## TiV$_{3}$Ni$_{12}$ in Pm, (011) surface
ML-RPBE results
S adsorption energy (RPBE): -2.47 eV

## Ag$_{3}$RuO$_{4}$ in P4$_{1}$22
ML-DFT (r2SCAN) results
hole mass: 4.7 m_0

## Sc6IrAl2 in P-62m
ML-DFT (r2SCAN) results
predicted band gap: 0.00 eV

## CrTaN$_{2}$ in P6$_{3}$/mmc
ML-DFT (r2SCAN) results
predicted band gap: 0.00 eV

## R-3m Bi2GeTe4(0001) on R-3c Ga2O3(01-12)
ML-r2SCAN+rVV10 with HSE06 band edges results
valence band offset of the film with respect to the substrate: 2.55 eV

## hexagonal LaSeF(0001) covered by hexagonal Nd(0001)
ML-r2SCAN+rVV10 with HSE06 band edges results
remark: this method failed a lab check; 4f levels left out
φ$_{Bn}$: -0.25 eV

## ScAu$_{4}$Zn$_{3}$ in P4/mmm
ML-hybrid DFT (HSE06) results
predicted band gap: 0.00 eV

## PbPt$_{4}$Rh in Cmmm
ML-DFT (r2SCAN) results
predicted band gap: 0.00 eV

## Cs$_{4}$Ca$_{3}$I$_{10}$ in I4/mmm
ML-r2SCAN+rVV10 results
enthalpy of formation: -1.85 eV/atom

## InGeTaO$_{6}$ in P321
ML-DFT (r2SCAN) results
rigidity modulus: 90 GPa

## PdBi$_{2}$ contact to monolayer PdSe$_{2}$
ML-r2SCAN+rVV10 results
unrelaxed work of separation W$_{sep}$: 0.44 J/m2

## a-Si$_{23}$Sr$_{20.4}$O$_{37.4}$N$_{19.3}$
ML-hybrid DFT (HSE06) results
remark: a learned potential made the glass
predicted electronic band gap taking tail states into account: 3.76 eV

## orthorhombic PdS$_{2}$(001) grown on rhombohedral NiBr$_{2}$(0001)
ML-r2SCAN+rVV10 results
remark: this method failed a lab check
ideal work of separation (W$_{sep}$): 0.27 J/m2

## La$_{2}$Si$_{2}$O$_{7}$ in P1
ML-DFT (r2SCAN) results
static dielectric constant ε$_{0}$: 13.8

## amorphous indium-silicon-sulfur (44 at.% In, 14 at.% Si and 42 at.% S)
ML-r2SCAN+rVV10 results
remark: a learned potential made the glass
density: 4.60 g/cm^3

## Sc$_{4}$CN$_{3}$ in Pm$\bar{3}$m, C–N antisite pair, charge: 0
ML-DFT (r2SCAN) results
energy required to interchange two atoms on nearby lattice sites: -0.06 eV